# Values estimated by a neural network for materials that may not exist

CaCuMg₂O₈Si₂ (C2/c) by ML-DD-r2SCANH with spin-orbit coupling => predicted energy gap 5.4 eV
AsLi₂Na (Fm-3m) by ML-DFT-r2SCAN => shear modulus 30 GPa
InLiPdTi (P-1) by ML-DFT-r2SCAN => r2SCAN-BTE orientationally averaged lattice thermal conductivity at 300 K in the isotopically pure limit 4 W/m-K
AuTi₃ (Pm-3n) by ML-DFT-r2SCAN => bulk modulus K 145 GPa
amorphous HfO₂–Y₃Ta interface by ML-DFT-r2SCAN (remark: a learned potential made the glass) => ideal work of separation with unrelaxed surfaces 3.8 J/m²
amorphous Sc0.6Zr0.4O1.46N0.16 on SiGe by ML-r2SCAN with hybrid band edges (remark: a learned potential made the glass; this method failed a lab check) => conduction band offset E_c(insulator) − E_c(semiconductor) 1.6 eV
AuGaS2 (Cc), Mg on Ga's site by ML-r2SCAN with HSE06 band edges (remark: further charges may be stable) => acceptor ionization energy (0/−) 0.1 eV
Ag₄RbSe₃ (P4/mmm), neutral selenium vacancy (V_Se), Se-rich regime by ML-DFT-r2SCAN => defect formation enthalpy ΔH_f 1.1 eV
Zn2ScO2(BO3) (P2/m) by ML-DFT-r2SCAN => bulk modulus K 152 GPa
AcCr₂NaO₈ (I-4m2) by ML-DFT-r2SCAN => valence-band hole effective mass 5 m_e
In₀.₆₈₇₅Al₀.₁₈₇₅Ga₀.₁₂₅As/Al₀.₆₂₅Ga₀.₃₇₅As₀.₃₇₅Sb₀.₆₂₅ heterostructure (substrate: InP(110)) by ML-HSE06 + SOC (remark: this method failed a lab check) => valence band offset E_v(first layer) − E_v(second layer) -0.3 eV
ordered Sr₀.₅Ca₀.₅Cu (Pmma), (112) face by ML-DFT-r2SCAN => surface energy σ 0.6 J/m²
La₂O₂Te (I4/mmm), at a temperature of 300 K by ML-DFT-r2SCAN => lattice thermal conductivity κ_l in the absence of isotopic disorder 7 W/m-K
Ca2SeS (P63), at 300 K by ML-DFT-r2SCAN => lattice thermal conductivity κ_l in the absence of isotopic disorder 5 W/m-K
CdMg₂Zr (P4/mmm), (100) face by ML-DFT-r2SCAN => surface energy σ 1.3 J/m²
Sr2CaMgBe2F12 (P312) by ML-DFT-r2SCAN => bulk modulus K 70 GPa
ScRh3O (Pm-3m) by ML-DFT-r2SCAN => ρ(300 K) 23 micro-ohm cm
Ag₃GaO₅Si (Cc) by ML-DFT-r2SCAN => electron effective mass m* 0.5 m_e
Cs2ZrSe3 (P21/m) by ML-r2SCAN+rVV10 (remark: without LO-TO splitting) => maximum zone-center phonon frequency (no LO-TO splitting) 271 cm^-1
tetragonal InPS₄ (100) on cubic Li₂S (110) by ML-r2SCAN+rVV10 with HSE06 band edges => valence band offset E_v(film) − E_v(substrate) -0.7 eV
Mg3Ag2Al (Fd-3m), neutral Mg vacancy, Mg-rich by ML-DFT-r2SCAN => defect formation enthalpy ΔH_f 1.1 eV
KNaO₂Ra (P-1) by ML-r2SCAN+rVV10 => shear modulus 20 GPa
Al₂Br₈CsRb (R-3) by ML-r2SCAN+rVV10 => valence-band hole effective mass 8 m_e
Fm-3m NaCl(100) on R-3m NaInSe2(01-12) by ML-r2SCAN+rVV10 with HSE06 band edges => valence band offset E_v(film) − E_v(substrate) -1.3 eV